# Predictions of a model fitted to DFT for real and hypothetical materials (not first-principles results)

crystal & space group & functional & result \\
\hline
MoNa2O9P2 & C2/c & ML-r2SCAN & predicted Eg^dir 3.27 eV \\
Cu3Sn(100) [Pmmn] on BaTiO3(11-20) [R3m] & - & ML-r²SCAN+rVV10 & interfacial dipole energy 0.98 eV \\